A fitted model's guesses:

## Mg₂Ti₄MnIr₃W₂ (Amm2, no. 38)
ML-r2SCAN meta-GGA results
predicted energy band gap: 0.00 eV